{"compound": "Hg7Mg8MnSe8S8", "space_group": "R3m, no. 160", "method": "ML-r2SCAN+rVV10", "energy of formation [eV per atom]": -0.91}